formula	functional	remark	work of interfacial separation [J m-2]
Fm-3m LiBr(100) on Fd-3m C(110), fit 4	ML-r2SCAN+rVV10	this method failed a lab check	0.38
half-Heusler YNiSb(110)/tetragonal GeO2(110)	ML-r2SCAN+rVV10	this method failed a lab check	1.60
cubic GeTe(111)/tetragonal TeO2(101)	ML-r2SCAN+rVV10	this method failed a lab check	0.48
Im-3m Li(110) on Fm-3m Cs2TeCl6(111)	ML-r2SCAN+rVV10	this method failed a lab check	1.18